K2 O12 Te3 Ti1 (10-14) surface (R-3m) | ML-RPBE | H adsorption energy (RPBE) -1.60 eV
NaHf6S4 (C2/m), (131) surface | ML-RPBE | N adsorption energy (RPBE) -2.61 eV
Co3 Ni3 Ti2 (0001) surface (P63/mmc) | ML-RPBE | N adsorption energy (RPBE) -0.55 eV
Hg1 Sc4 Ti4 (101) surface (I4/mmm) | ML-RPBE | H adsorption energy (RPBE) -0.98 eV
Co2 Ga4 La3 (201) surface (C2/m) | ML-RPBE | ΔE_ads(CH3) at the RPBE level 0.41 eV
UNi2Al3 (P6/mmm), (21-31) surface | ML-RPBE | N adsorption energy (RPBE) -1.70 eV
Ga3 Si3 Y10 (11-20) surface (P-3m1) | ML-RPBE | ΔE_ads(OH) at the RPBE level -2.59 eV
Al1 Tc2 Ti3 (001) surface (P4/mmm) | an ML model of the study of adsorption in HSE06 (starting from r²SCAN+rVV10's structures) | energy of sulfur adsorption with the Heyd–Scuseria–Ernzerhof (HSE06) functional -3.50 eV
Co1 Ga3 Ti1 Zr1 (10-10) surface (R32) | ML-DFT-r2SCAN | energy of carbon adsorption with the regularized-restored SCAN (r²SCAN) functional 1.56 eV
LaNi3Pt2 (P6/mmm), (10-13) surface | ML-RPBE | ΔE_ads(OOH) at the RPBE level 2.38 eV
Rh1 Y1 Zn11 (40-1) surface (C2/m) | ML-RPBE | ΔE_ads(OOH) at the RPBE level 2.60 eV
Ca2 Ir3 Si1 (10-12) surface (P63/mmc) | ML-RPBE | N adsorption energy (RPBE) -0.67 eV
O15 Y16 (001) surface (Pmmm) | ML-DFT-r2SCAN | energy of oxygen adsorption with the regularized-restored SCAN (r²SCAN) functional -3.34 eV
In1 Sc1 Sn1 (101) surface (I41/amd) | ML-RPBE | O adsorption energy (RPBE) -1.41 eV
ZrHf2O6 (P-31m), (10-11) surface | an ML model of the study of adsorption in HSE06 (starting from r²SCAN's structures) | energy of hydrogen adsorption with the Heyd–Scuseria–Ernzerhof (HSE06) functional 1.08 eV
Ag7 Bi1 Se6 (02-21) surface (R3) | ML-DFT-r2SCAN | energy of fluorine adsorption with the regularized-restored SCAN (r²SCAN) functional 0.54 eV
Se1 Te4 Zn5 (11-20) surface (P3m1) | ML-BEEF-vdW, on RPBE's structures | ΔE_ads of H* (DFT, BEEF-vdW) 1.51 eV
Au3 Ni1 Sc2 (110) surface (P4mm) | ML-RPBE | S adsorption energy (RPBE) -1.83 eV
Ga4 Ge1 Mn2 Si1 (11-20) surface (R-3m) | ML-RPBE | H adsorption energy (RPBE) -0.02 eV
As2 Pb1 S4 (100) surface (I-42d) | an ML model of the study of adsorption in HSE06 (starting from r²SCAN+rVV10's structures) | energy of sulfur adsorption with the Heyd–Scuseria–Ernzerhof (HSE06) functional 0.71 eV
P5 S1 U3 (001) surface (Pmmn) | ML-DFT-r2SCAN | energy of hydrogen adsorption with the regularized-restored SCAN (r²SCAN) functional 0.08 eV
Ag9 Ga7 La6 Y1 (001) surface (Pnma) | ML-RPBE | ΔE_ads(CO) at the RPBE level -1.25 eV
Cu5 In7 Zr1 (101) surface (Imm2) | ML-RPBE | Cl adsorption energy (RPBE) -1.38 eV
Nb1 Pt4 V1 (101) surface (Pmmm) | ML-RPBE | ΔE_ads(CH3) at the RPBE level 0.49 eV